# Properties predicted by machine learning for possibly hypothetical materials (not simulated directly)

| Formula | Space group | System | Functional | Remark | Result |
|---|---|---|---|---|---|
| glassy Sb₂₃Te₅₁Se₂₆ | - | - | ML-r2SCAN with HSE06's shift | a learned potential made the glass; this method failed a lab check | predicted Tauc gap 0.7 eV |
| MgBa7O8 | Cm | neutral Mg vacancy, Mg-rich | ML-r2SCAN | - | formation energy 7.0 eV |
| Y₅Si₂O₁₇Se₃F | P1̄ | germanium-for-silicon substitution (Ge_Si), growth conditions most conducive to defect formation | ML-r2SCAN with HSE06 band edges | further charges may be stable | formation energy with Fermi level in mid gap 0.3 eV |
| interface between Cu₃Sb and a-ZrO₂ | - | - | ML-r2SCAN | a learned potential made the glass | unrelaxed work of separation 0.4 J/m² |
| Bi₂Sr₃Na₃P | P6̄2m | (112̄1)-oriented surface, from the bulk band edges | ML-r2SCAN | - | ionization energy 3.1 eV |
| Al2W3N6 | P63/mcm | - | ML-r2SCAN | - | hole mass 0.5 m_e |
| YPt₂ on 6H-SiC(0001) | - | - | ML-r2SCAN with HSE06 band edges | this method failed a lab check | electron barrier 1.4 eV |
| Fd3̄m LiGa(110) deposited on P3̄m1 SrZn₂As₂(0001) | - | - | ML-r2SCAN+rVV10 with HSE06 band edges | this method failed a lab check | electron barrier 0.6 eV |